Formula & Symmetry & Case & Functional & Remark & Result \\
\hline
monoclinic SnGe2O6 & C2/c, no. 15 & - & ML-r²SCAN with spin–orbit coupling & - & spin-splitting parameter α of the valence band 0.000 eV Å \\
tetragonal Y2AgAu3Al4 & P-4m2, no. 115 & - & ML-r2SCAN & - & T_lum (film thickness 10 nm) 42 % \\
rhombohedral BaSe & R3m, no. 160 & selenium vacancy (V_Se), in the growth limit that most favours this defect & ML-r²SCAN with HSE06 band edges & further charges may be stable & E_f(q = -1, E_F = E_VBM) 4.0 eV \\
monoclinic C12H12O4 & C2/m, no. 12 & - & ML-r²SCAN+rVV10 shifted to the HSE06 gap & - & real refractive index (589 nm) 1.7 \\
orthorhombic Y4Hf6Si3C6 & Imm2, no. 44 & - & ML-r2SCAN & - & spin-orbit-corrected cohesive energy E_coh 6.7 eV atom⁻¹ \\
tetragonal Ba2Ag4InGe3 & P-4m2, no. 115 & - & ML-r2SCAN & - & −Re(ε)/Im(ε) at a wavelength of 633 nm 0.7 \\
cubic NaYFeH6 & F-43m, no. 216 & absolute temperature 300 K & ML-r2SCAN & - & Λ_median of heat-carrying phonons 50 nm \\
Cs4H9 & I4/mmm & - & ML-r2SCAN & - & magnetic moment per atom 0.00 μB per atom \\
Sc4BS3 & R-3m & - & ML-r2SCAN & - & volumetric mass density 3.4 g/cm³ \\
tetragonal U2SbN2 & I4/mmm, no. 139 & - & ML-r2SCAN & - & volume-normalized absorption cross section of a small nanosphere in water (700–1350 nm) 4.3 μm²/μm³ \\
tetragonal CsSn2F5 & I4/mcm, no. 140 & - & ML-r²SCAN+rVV10 & - & electron mass m* in the basal (ab) plane 0.6 mₑ \\
Li6Sc21In7O46 & R3 & - & ML-r2SCAN & - & polaron binding energy E_pol (electron) 253 meV \\
cubic ScCu4Cd & F-43m, no. 216 & - & ML-r2SCAN & - & α_s (opaque sample) 35 % \\
Fe(110) in contact with B-terminated HfB2(0001) & - & - & ML-r²SCAN+rVV10 & this method failed a lab check & W_adh (upper limit 2 × metal surface energy) 6 J m-2 \\
trigonal ordered CsLiPtBr5.25Cl0.75 & P-31c, no. 163 & - & ML-r²SCAN+rVV10 shifted to the HSE06 gap & - & photovoltaic efficiency limit of a 0.5 μm film from direct optical transitions 8 % \\
monoclinic CaMgVO5 & C2/c, no. 15 & - & ML-r²SCAN+U & - & logarithmic derivative of the magnetic moment with respect to volume 0.2 \\